Estimates for ideal, clean interfaces

Mo(110) on Sn-ended Zr2SnC(0001) (211 MAX structure) by ML-predicted r2SCAN+rVV10 (remark: this method has passed no lab check, and failed one on pairs that react) => interfacial work of separation 3.62 J/m²
Sr3SnO (100) (Pm-3m)/Sr3BiN (100) (Pm-3m) by ML-predicted r2SCAN+rVV10 (remark: this method failed a lab check: work of separation) => interfacial work of separation 1.09 J/m²
LiAlSi (100) (F-43m)/RuAs2 (101) (Pnnm) by ML-predicted r2SCAN+rVV10 => interfacial work of separation 2.36 J/m²
Ga (100) (Cmce)/NbN (10-11) (P-6m2) by ML-predicted r2SCAN+rVV10 => interfacial work of separation 2.91 J/m²
Hf(0001) on GeO2(0001) (quartz structure) by ML-predicted r2SCAN+rVV10 (remark: this method failed a lab check: a work of adhesion's change between two substrates) => interfacial work of separation 1.86 J/m²
NbAs (001) (I41md)/NbGa3 (112) (I4/mmm) by ML-predicted r2SCAN+rVV10 => interfacial work of separation 3.85 J/m²
ZrS (001) (P4/nmm)/InP (100) (F-43m) by ML-predicted r2SCAN+rVV10 (remark: this method failed a lab check: work of separation) => interfacial work of separation 0.85 J/m²
Ti (0001) (P63/mmc)/ZrGe2 (010) (Cmcm) by ML-predicted r2SCAN+rVV10 => interfacial work of separation 4.5 J/m²
Ca (100) (Fm-3m)/Cu3TaSe4 (100) (P-43m) by ML-predicted r2SCAN+rVV10 (remark: this method failed a lab check: work of separation) => interfacial work of separation 1.7 J/m²
Nb2AlC (0001) (P63/mmc)/PdTe2 (0001) (P-3m1) by ML-predicted r2SCAN+rVV10 => interfacial work of separation 2.97 J/m²
NdHg (110) (Pm-3m)/LaAlO3 (110) (Pm-3m) by ML-predicted r2SCAN+rVV10 (remark: this method failed a lab check: work of separation) => interfacial work of separation 1.76 J/m²
CaBr2 (010) (Pnnm)/BaHI (001) (P4/nmm) by ML-predicted r2SCAN+rVV10 => interfacial work of separation 0.16 J/m²
Cu3Al (100) (Pmmn)/Cr3C (010) (Pnma) by ML-predicted r2SCAN+rVV10 => interfacial work of separation 4.5 J/m²
Co2B (110) (I4/mcm)/In (110) (I4/mmm) by ML-predicted r2SCAN+rVV10 => interfacial work of separation 3.14 J/m²
ZrRu (100) (Pm-3m)/MgB2 (10-11) (P6/mmm) by ML-predicted r2SCAN+rVV10 => interfacial work of separation 4.07 J/m²
Im-3m Fe(100) on R32 Ni3Se2(11-20) by ML-predicted r2SCAN+rVV10 => interfacial work of separation 3.47 J/m²